Estimates, from a fitted model

Table. ML-estimated index of refraction.
Cl10 Mn3 Zn2 is 1.73
As3 Ba4 Cs1 S6 Ti1 is 2.55
Pb0.2805Mn0.0495Cd0.541Sr0.129F2 is 1.61
RbGeH2CO5 is 1.56
Co1 H2 N2 O8 Sr1 is 1.67
Cu9 Ga6 O22 Zr2 is 2.21
Al1 Li1 S2 is 2.05
LiNiCl3 (P63cm) is 1.77